Calculated results with some random noise added

crystal; space group; system; theory; remark; result
β-gallium oxide; -; S-Sn pair (SO–SnGa); approximate DFT-HSE06; -; binding energy (positive if they attract) (between neutral defects) -0.75 eV
monoclinic zirconia; P21/c; C-Cl pair (CO–ClO); approximate DFT-HSE06; a level of C_O–Cl_O may be missing; binding energy (positive if they attract) (C_O(+3) + Cl_O(+1) → C_O–Cl_O(+4)) -0.09 eV
hexagonal gallium nitride; -; Cd-vacancy pair (CdGa–VN); approximate DFT-HSE06; -; binding energy (positive if they attract) (Fermi level at the conduction band's bottom) 1.57 eV
monoclinic HfO2; P21/c; Si on Hf's site next to Ti on Hf's site; approximate DFT-HSE06; "some electrons of Si_Hf–Ti_Hf(-3) may be the host's own; some electrons of Si_Hf(-2) may be the host's own"; binding energy (positive if they attract) (Si_Hf(-2) + Ti_Hf(-1) → Si_Hf–Ti_Hf(-3)) -0.09 eV
3C-silicon carbide; -; B-N pair (BSi–NC); approximate DFT-HSE06; -; binding energy (positive if they attract) (Fermi level at the conduction band's bottom) 0.62 eV
corundum (alumina); -; Si-vacancy pair (SiAl–VO); approximate DFT-HSE06; Si_Al–v_O can rearrange into a lower defect; binding energy (positive if they attract) (Si_Al(+1) + v_O(0) → Si_Al–v_O(+1)) 0.07 eV
wurtzite AlN; P63mc; Be on Al's site next to Y on Al's site; approximate DFT-HSE06; -; binding energy (positive if they attract) (Be_Al(-1) + Y_Al(0) → Be_Al–Y_Al(-1)) 0.01 eV
diamond cubic silicon; -; Te-C pair (Te(Si)–C(i)); approximate DFT-HSE06; the host may rearrange around Te_Si–C_i(0); binding energy (positive if they attract) (Fermi level at the conduction band's bottom) 1.52 eV
hexagonal lanthanum oxide; P-3m1; vacancy-H pair (Va(La)–H(i)); approximate DFT-HSE06; "the host may rearrange around v_La–H_i(0); the host may rearrange around v_La(-1)"; binding energy (positive if they attract) (v_La(-1) + H_i(+1) → v_La–H_i(0)) 1.05 eV
zinc-blende InP; F-43m; Mg on In's site next to Si on In's site; approximate DFT-HSE06; -; binding energy (positive if they attract) (Fermi level at the valence band's top) 0.16 eV